## orthorhombic ZnMnIrO₄ (zinc manganese iridium oxide) (No. 63)
ML-r²SCAN+U results
mean sound speed: 2.9 km/s

## CaLa3Ni (C2/m)
ML-r²SCAN results
resistivity times mean free path along best axis: 27 ×10⁻¹⁶ Ω m²

## trigonal HfAl₃Ga₃Au₂ intermetallic (No. 164)
ML-r²SCAN results
width of hyperbolic range: 0.00 eV

## orthorhombic Sr₂Ge₂B₁₈Pd₃W₃ (No. 38)
ML-r²SCAN results
daylight through a 10 nm film: 28 %

## LaZrV3Pd5 (P-6m2)
ML-r²SCAN results
sunlight absorbed by an opaque piece: 39 %

## orthorhombic Mg₂Co₂Si₃Hg₄Se₉ (No. 36), at 300 K
ML-r²SCAN results
lattice thermal conductivity: 0.6 W/(m K)

## BaCo2C2 (I4/mmm)
ML-r²SCAN results
mean interband ε2 from 800 to 2500 nm: 20

## hexagonal Zr₃Ni₂CuAl₃ intermetallic (No. 189)
ML-r²SCAN results
permittivity at 633 nm (ε2): 28

## monoclinic AgCd₂AlTe₄ (silver cadmium aluminum telluride) (No. 4), Te vacancy defect (VTe)
ML-DD-RSH-CAM results
remark: further charges may be stable
transition level below conduction band (0/-1): 0.6 eV

## monoclinic Zr₃AuN (zirconium gold nitride) (No. 11)
ML-r²SCAN results
predicted band gap with spin-orbit coupling: 0.0 eV

## monoclinic KCr₅O₈ (potassium chromium oxide) (No. 12)
ML-r²SCAN+U results
distance to the next conduction band of its spin: 0.0 eV

## rhombohedral SrN₂Ga₄Al (No. 166)
ML-r²SCAN results
resistivity times mean free path along worst axis: 125 ×10⁻¹⁶ Ω m²

## rhombohedral Mo₇WHf₈Li₁₆O₄₈ (No. 146)
ML-r²SCAN+U results
volume: 11 Å³/atom

## ZrRh6Si4 (P-6m2)
ML-r²SCAN results
absorption of a small sphere in water (400 to 700 nm): 12 μm²/μm³

## tetragonal Ba₅MgGe₄ (barium magnesium germanide) (No. 123)
ML-r²SCAN results
interband ε2 (3 eV): 8

## tetragonal BaCaCd₂F₈ (barium calcium cadmium fluoride) (No. 119)
ML-r²SCAN + SOC results
valence spin splitting: 0.1 meV